Approximate values from a learned model for materials that may not exist (not calculations):

crystal & theory & remark & mass density ρm [g/cm3] \\
\hline
amorphous Si0.19Te0.06Se0.75 & ML-r2SCAN+rVV10 & a learned potential made the glass & 3.83 \\
amorphous Se48Sr43Ge9 oxide & ML-r2SCAN+rVV10 & a learned potential made the glass & 4.41 \\